Crystal & Space group & System & Functional & Result \\
\hline
NaFeS$_2$ & I$\bar{4}$2d & at 300 K & ML-r2SCAN & monoisotopic lattice thermal conductivity 2.10 W/(m·K) \\
K$_2$Cr$_2$NpS$_6$ & C2/m & - & ML-r2SCAN & isotopically pure average lattice thermal conductivity at 300 K (r2SCAN, BTE) 3.8 W/(m·K) \\
copper niobium sulfide & P$\bar{4}$3m & at 300 K & ML-r2SCAN & monoisotopic lattice thermal conductivity 4.8 W/(m·K) \\
BaLu$_2$PdO$_5$ & Pnma & temperature: 300 & ML-r2SCAN & isotopically pure average lattice thermal conductivity at 300 K (r2SCAN, BTE) 2.18 W/(m·K) \\
Ca$_2$SnS$_4$ & Cmmm & at 300 K & ML-r²SCAN+rVV10 & monoisotopic lattice thermal conductivity 6.8 W/(m·K) \\
Rb$_2$KPu$_3$O$_{12}$ & R$\bar{3}$m & at 300 K & ML-r²SCAN+U & monoisotopic lattice thermal conductivity 1.52 W/(m·K) \\
YZnPO & P4/nmm & - & ML-r²SCAN+rVV10 & isotopically pure average lattice thermal conductivity at 300 K (r2SCAN, BTE) 8.5 W/(m·K) \\
GaAlSe$_3$ & Cm & temperature: 300 & ML-r²SCAN+rVV10 & isotopically pure average lattice thermal conductivity at 300 K (r2SCAN, BTE) 8.4 W/(m·K) \\
ZnInAlTe4 & I-4 & at 300 K & ML-r²SCAN+rVV10 & monoisotopic lattice thermal conductivity 4.7 W/(m·K) \\
TaMoIrS$_6$ & P1 & temperature: 300 & ML-r²SCAN+rVV10 & isotopically pure average lattice thermal conductivity at 300 K (r2SCAN, BTE) 29.0 W/(m·K) \\
C$_2$H$_6$O$_6$P$_2$Pu & P2$_1$/c & at 300 K & ML-r2SCAN & monoisotopic lattice thermal conductivity 1.95 W/(m·K) \\
ZnGaAsO & Pca2$_1$ & temperature: 300 & ML-r2SCAN & isotopically pure average lattice thermal conductivity at 300 K (r2SCAN, BTE) 10.1 W/(m·K) \\
ClCrO$_4$ & I4$_1$md & at 300 K & ML-r2SCAN & monoisotopic lattice thermal conductivity 8.1 W/(m·K) \\
K$_2$SbAsS$_4$ & Pc & - & ML-r²SCAN+rVV10 & isotopically pure average lattice thermal conductivity at 300 K (r2SCAN, BTE) 0.45 W/(m·K) \\
Ba2SiNi7TeO14 & P21 & at 300 K & ML-r²SCAN+U & monoisotopic lattice thermal conductivity 2.41 W/(m·K) \\
LaTa2NbN6 & C2/m & at 300 K & ML-r²SCAN+rVV10 & monoisotopic lattice thermal conductivity 5.6 W/(m·K) \\
CuNbS$_3$ & Pnma & - & ML-r2SCAN & isotopically pure average lattice thermal conductivity at 300 K (r2SCAN, BTE) 6.9 W/(m·K) \\
Cu$_3$GeO$_5$ & P6$_3$mc & - & ML-r2SCAN & isotopically pure average lattice thermal conductivity at 300 K (r2SCAN, BTE) 5.8 W/(m·K) \\
BiCoO3 & Pnma & at 300 K & ML-r²SCAN+U & monoisotopic lattice thermal conductivity 2.61 W/(m·K) \\
Lu$_4$TiGe$_2$O$_{12}$ & C2/m & temperature: 300 & ML-r2SCAN & isotopically pure average lattice thermal conductivity at 300 K (r2SCAN, BTE) 9.7 W/(m·K) \\
Bi4As4SO11 & P-3m1 & - & ML-r2SCAN & isotopically pure average lattice thermal conductivity at 300 K (r2SCAN, BTE) 1.36 W/(m·K) \\
ZnCaO2 & I-42d & temperature: 300 & ML-r2SCAN & isotopically pure average lattice thermal conductivity at 300 K (r2SCAN, BTE) 9.1 W/(m·K) \\
Mg$_3$ZnS$_4$ & P$\bar{4}$3m & at 300 K & ML-r2SCAN & monoisotopic lattice thermal conductivity 19.1 W/(m·K) \\
CaZnCl$_4$ & Pbcn & at 300 K & ML-r²SCAN+rVV10 & monoisotopic lattice thermal conductivity 0.96 W/(m·K) \\